{"compound": "Ba3BeMg4F16", "space_group": "Cm", "method": "ML-DFT-r2SCAN", "isochoric specific heat at 298 K [J/(g K)]": 0.608}
{"compound": "Li3SbSe3", "space_group": "P213", "system": "neutral Se vacancy, Se-rich", "method": "ML-r2SCAN+rVV10", "change of net moment [μB]": 0.00}
{"compound": "Ca5Ga6O14", "space_group": "Cm, No. 8", "method": "ML-DFT-r2SCAN", "total infrared intensity [km/mol]": 14402}
{"compound": "BiNbO4", "space_group": "C2, No. 5", "system": "(001)-oriented surface", "method": "ML-DFT-r2SCAN", "estimated gap at face [eV]": 3.12}
{"compound": "SrLa2Zn6", "space_group": "P6/mmm, No. 191", "method": "ML-DFT-r2SCAN", "reflectance (550 nm) [%]": 61.7}
{"compound": "Sc3MnI3", "space_group": "P2_1/m, No. 11", "method": "ML-r2SCAN+rVV10", "interband ε2 (0.5 eV)": 10.0}
{"compound": "NH", "space_group": "C2/m, No. 12", "method": "ML-r2SCAN+SOC", "valence spin splitting coefficient α [eV Å]": 0.0000}
{"compound": "Sc5GaSn3", "space_group": "P6_3/mcm, No. 193", "method": "ML-DFT-r2SCAN", "formation energy with spin-orbit coupling [eV/atom]": -0.71}